compound	symmetry	method	remark	predicted band-gap energy [eV]
TlCu2AsS4	I-42m	ML-r2SCAN+rVV10	-	0.6
Sc5Ag2Si8	Imm2	ML-r2SCAN meta-GGA	-	0.0
Nd2TcN3	Immm	ML-r2SCAN meta-GGA	4f levels left out	0.0
Hf2Mo3W3O12	P6/mmm	ML-r2SCAN meta-GGA	-	0.2
LiTi2Al3	P4/mmm	ML-r2SCAN meta-GGA	-	0.0
Y2MnPt3Tm4	P-4m2	ML-r2SCAN meta-GGA	4f levels left out	0.0
Y4Pt3	I-43d	ML-r2SCAN meta-GGA	-	0.0
KTh2Te2S	P-3m1	ML-DFT (PBEsol)	-	0.0